Estimated by a model fitted to DFT

Compound, Space group, Case, Method, Remark, Result
ordered Hf₀.₅Zr₀.₅O₂, "Pc, monoclinic", "interstitial chromium next to an oxygen vacancy (Crᵢ–V_O), an ordered alloy", ML-predicted HSE06 hybrid DFT, shallow levels aren't counted, E(−2/−4) - E_VBM 5.49 eV
bixbyite In₂O₃, "Ia-3, cubic", interstitial lithium next to interstitial cobalt (Liᵢ–Coᵢ), ML-HSE06 hybrid DFT, shallow levels aren't counted, E(+4/+3) - E_VBM 0.41 eV
2H-AlN, -, tin atom occupying an aluminum lattice site next to a bromine atom occupying a nitrogen lattice site (Sn_Al–Br_N), ML-predicted HSE06 hybrid DFT, shallow levels aren't counted, E(+1/0) - E_VBM 4.73 eV
4H-SiC, "P6₃mc, hexagonal", interstitial nitrogen next to a boron atom occupying a silicon lattice site (Nᵢ–B_Si), ML-estimated HSE06 hybrid DFT, shallow levels aren't counted, E(+2/+1) - E_VBM 0.27 eV
low quartz (SiO₂), -, lithium atom occupying a silicon lattice site next to a copper atom occupying a silicon lattice site (Li_Si–Cu_Si), ML-predicted HSE06 hybrid DFT, shallow levels aren't counted, E(−2/−4) - E_VBM 4.83 eV
beta-Ga2O3, C2/m, Ag on Ga's site next to interstitial Cr, ML-HSE06 hybrid DFT, shallow levels aren't counted, E(+2/+1) - E_VBM 0.94 eV
baddeleyite-type HfO₂, -, interstitial sodium next to a fluorine atom occupying an oxygen lattice site (Naᵢ–F_O), estimated HSE06 hybrid DFT, shallow levels aren't counted, E(0/−1) - E_VBM 5.6 eV
2H-MoS₂, "P6₃/mmc, hexagonal", tantalum atom occupying a molybdenum lattice site next to a magnesium atom occupying a molybdenum lattice site (Ta_Mo–Mg_Mo), ML-predicted HSE06 hybrid DFT, shallow levels aren't counted, E(0/−1) - E_VBM 0.14 eV
monoclinic ZrO2, P21/c, Cl on O's site next to W on Zr's site, ML-estimated HSE06 hybrid DFT, shallow levels aren't counted, E(+1/0) - E_VBM 4.33 eV
C, Fd-3m, "vacancy of C next to interstitial vanadium (V, which isn't a vacancy)", ML-estimated HSE06 hybrid DFT, shallow levels aren't counted, E(+2/+1) - E_VBM 0.37 eV
zinc-blende ZnS, F-43m, O on S's site next to P on Zn's site, ML-predicted HSE06 hybrid DFT, shallow levels aren't counted, E(+1/0) - E_VBM 2.23 eV
diamond cubic Si, Fd-3m, interstitial Cl next to interstitial Cr, estimated HSE06 hybrid DFT, shallow levels aren't counted, E(+2/+1) - E_VBM 0.28 eV
zinc-blende InP, -, chlorine atom occupying a phosphorus lattice site next to a boron atom occupying an indium lattice site (Cl_P–B_In), ML-HSE06 hybrid DFT, shallow levels aren't counted, E(+2/0) - E_VBM 1.05 eV
sphalerite ZnTe, -, tungsten atom occupying a zinc lattice site next to a chlorine atom occupying a tellurium lattice site (W_Zn–Cl_Te), ML-HSE06 hybrid DFT, shallow levels aren't counted, E(0/−1) - E_VBM 1.84 eV
α-Al2O3, R-3c, Hf on Al's site next to Na on Al's site, surrogate HSE06 hybrid DFT, shallow levels aren't counted, E(0/−1) - E_VBM 1.14 eV
h-BN, "P6₃/mmc, hexagonal", boron vacancy next to a nitrogen antisite on the boron site (V_B–N_B), ML-estimated HSE06 hybrid DFT, shallow levels aren't counted, E(−1/−2) - E_VBM 4.16 eV
wurtzite GaN, -, interstitial fluorine next to a titanium atom occupying a gallium lattice site (Fᵢ–Ti_Ga), ML-predicted HSE06 hybrid DFT, shallow levels aren't counted, E(+1/0) - E_VBM 0.25 eV
rutile TiO₂, "P4₂/mnm, tetragonal", selenium atom occupying an oxygen lattice site next to a lithium atom occupying a titanium lattice site (Se_O–Li_Ti), ML-predicted HSE06 hybrid DFT, shallow levels aren't counted, E(−1/−3) - E_VBM 1.53 eV
beta-Si₃N₄, -, silicon self-interstitial next to an indium atom occupying a silicon lattice site (Siᵢ–In_Si), ML-HSE06 hybrid DFT, shallow levels aren't counted, E(+1/0) - E_VBM 3.46 eV
B1 MgO, -, tellurium atom occupying an oxygen lattice site next to an arsenic atom occupying an oxygen lattice site (Te_O–As_O), ML-HSE06 hybrid DFT, shallow levels aren't counted, E(0/−1) - E_VBM 3.4 eV
cubic CdTe, -, molybdenum atom occupying a cadmium lattice site next to a bromine atom occupying a tellurium lattice site (Mo_Cd–Br_Te), ML-estimated HSE06 hybrid DFT, shallow levels aren't counted, E(+1/0) - E_VBM 1.49 eV
HfSiO₄, "I4₁/amd, tetragonal", nickel atom occupying a silicon lattice site next to a magnesium atom occupying a silicon lattice site (Ni_Si–Mg_Si), ML-predicted HSE06 hybrid DFT, shallow levels aren't counted, E(+1/0) - E_VBM 0.56 eV
cubic GaAs, -, arsenic vacancy next to a phosphorus atom occupying an arsenic lattice site (V_As–P_As), ML-HSE06 hybrid DFT, shallow levels aren't counted, E(+1/−1) - E_VBM 0.77 eV
ceria (CeO2), Fm-3m, Al on Ce's site next to W on Ce's site, ML-predicted HSE06 hybrid DFT, shallow levels aren't counted, E(−2/−3) - E_VBM 3.51 eV
hexagonal GeO₂, -, tin atom occupying a germanium lattice site next to a sulfur atom occupying an oxygen lattice site (Sn_Ge–S_O), ML-estimated HSE06 hybrid DFT, shallow levels aren't counted, E(+1/0) - E_VBM 1.56 eV